{"formula": "Ba2LaCu4Sb2O5", "sg": "I4/mmm, #139", "xc": "ML-r²SCAN", "interband ε2 (2 eV)": 1.73}
{"formula": "Mn2Sb2Te5", "sg": "C2/m", "xc": "ML-r2SCAN+rVV10", "interband ε2 (2 eV)": 22.4}
{"formula": "Ba2Cu6As3", "sg": "P-62m, #189", "xc": "ML-r²SCAN", "interband ε2 (2 eV)": 13.3}
{"formula": "TiVMoRh", "sg": "P4mm, #99", "xc": "ML-r²SCAN", "interband ε2 (2 eV)": 33.8}
{"formula": "Zr2Rh2Pd", "sg": "Immm, #71", "xc": "ML-r²SCAN", "interband ε2 (2 eV)": 20.7}
{"formula": "Ba3Ir2Au3", "sg": "Cmcm, #63", "xc": "ML-r²SCAN", "interband ε2 (2 eV)": 14.1}
{"formula": "BaMgP", "sg": "P4/nmm, #129", "xc": "ML-r2SCAN+rVV10", "interband ε2 (2 eV)": 3.10}
{"formula": "Mo2RuAl4B2", "sg": "I4cm, #108", "xc": "ML-r²SCAN", "interband ε2 (2 eV)": 15.0}
{"formula": "Ti2WRu5Si2", "sg": "P4/mbm, #127", "xc": "ML-r²SCAN", "interband ε2 (2 eV)": 31.4}
{"formula": "MgPd3Te6", "sg": "P-31m, #162", "xc": "ML-r²SCAN", "interband ε2 (2 eV)": 17.4}
{"formula": "TbRh4Ga4", "sg": "P42/nmc, #137", "xc": "ML-r²SCAN", "interband ε2 (2 eV)": 19.5}
{"formula": "Yb2Pd3Al9", "sg": "C2/c, #15", "xc": "ML-r²SCAN", "interband ε2 (2 eV)": 29.3}
{"formula": "Th2Si", "sg": "P63/mmc, #194", "xc": "ML-r²SCAN", "interband ε2 (2 eV)": 28.1}
{"formula": "La5Sn3Se", "sg": "P63/mcm", "xc": "ML-r²SCAN", "interband ε2 (2 eV)": 15.2}
{"formula": "V3Cu2", "sg": "P4/mmm, #123", "xc": "ML-r²SCAN", "interband ε2 (2 eV)": 26.7}
{"formula": "Mg2Bi4B30Rh3", "sg": "R3m", "xc": "ML-r²SCAN", "interband ε2 (2 eV)": 10.7}
{"formula": "SrLa2Te3", "sg": "I-4, #82", "xc": "ML-r2SCAN+rVV10", "interband ε2 (2 eV)": 2.23}
{"formula": "Nd5Nb2Ga4Au", "sg": "I4/mmm", "xc": "ML-r²SCAN", "interband ε2 (2 eV)": 20.3}
{"formula": "Ta3RhAu2Sc3", "sg": "P-62m, #189", "xc": "ML-r²SCAN", "interband ε2 (2 eV)": 21.4}
{"formula": "Co3Pd2Cu", "sg": "P-3m1, #164", "xc": "ML-r²SCAN", "interband ε2 (2 eV)": 18.4}
{"formula": "PtGe2", "sg": "Fm-3m, #225", "xc": "ML-r²SCAN", "interband ε2 (2 eV)": 17.5}
{"formula": "Ta3Rh", "sg": "Immm, #71", "xc": "ML-r²SCAN", "interband ε2 (2 eV)": 33.7}
{"formula": "ScMg2Zr4", "sg": "Cmmm", "xc": "ML-r²SCAN", "interband ε2 (2 eV)": 21.6}
{"formula": "LaCa2GaAl", "sg": "P4/nmm, #129", "xc": "ML-r²SCAN", "interband ε2 (2 eV)": 14.7}